# A fitted model's guesses for real and hypothetical materials

ZnRh6As4 (space group P-6m2); ML-r2SCAN; ΔEf -0.5 eV atom⁻¹